Surrogate-model predictions for real and hypothetical materials (not simulated directly)

[ML-r2SCAN+rVV10 shifted to the HSE06 gap] C4H9RbO7 (space group P-1): predicted absorption edge offset above E_g = 0.11 eV